formula	space group	system	theory	remark	result
tetragonal SnO(001)/monoclinic MgMoO4(010) junction	-	-	ML-r2SCAN+rVV10 with HSE06 band edges	-	valence offset (film less substrate) 3.5 eV
cubic Bi3 In1	Pm-3m, #221	(110) surface	ML-DFT-r2SCAN	-	adsorption energy of F by r2SCAN -0.4 eV
rhombohedral P	R-3m, #166	dilute Ba dopant	ML-r2SCAN+rVV10	-	heat of solution from its element 1.0 eV
crystalline Nb3TiN4 on amorphous HfO2 with 4.5 O/nm² between them	-	-	ML-DFT-r2SCAN	a learned potential made the glass; this method failed a lab check	effective work function 4.9 eV
monoclinic Cs2 Ge1 S3	C2/m, #12	-	ML-DFT-HSE06	-	electronic permittivity 3.4
monoclinic C3H10Br3HfAs	P2_1/c, #14	-	ML-r2SCAN+rVV10	-	electron effective mass 7 m_e
orthorhombic Ca2 O7 Ta2	Pna2_1, #33	-	ML-DFT-r2SCAN	without LO-TO splitting	highest zone-center phonon 931 cm-1
melt-quenched amorphous Al–Zr–O–N (32.7 at.% Al, 7.7 at.% Zr, 50.1 at.% O and 9.5 at.% N)	-	-	ML-DFT-r2SCAN	a learned potential made the glass	static dielectric constant 12
rhombohedral B1 Ba2 Br1 N2	R-3m, #166	(10-14) surface	ML-DFT-r2SCAN	-	surface energy 0.4 J/m2
Ti3Rh5 contact to CdS(0001)	-	-	ML-DFT-r2SCAN	-	interface energy 0.6 J/m²
rhombohedral Po2 Ra1 Sr1	R-3m, #166	(11-20) surface	ML-r2SCAN+rVV10	-	ionization potential 4.3 eV
Fe3Si contact to Si(100), with interfacial Ga	-	-	ML-r2SCAN with HSE06 band edges	this method failed a lab check	electron barrier 0.5 eV
amorphous Si39Te49S12	-	-	ML-r2SCAN+rVV10	a learned potential made the glass	Young's modulus 19 GPa
CuZn(110)/NaF(001) interface	-	-	ML-r2SCAN+rVV10 with HSE06 band edges	-	electron barrier 4.1 eV
melt-quenched amorphous Ge–B–O (18.8 at.% Ge, 17.4 at.% B and 63.8 at.% O)	-	-	ML-r2SCAN+rVV10	a learned potential made the glass	formation energy -2.1 eV/atom
Fm-3m SrO(100) on P42/mnm TiO2(100)	-	-	ML-r2SCAN+rVV10 with HSE06 band edges	-	valence offset (film less substrate) 2.2 eV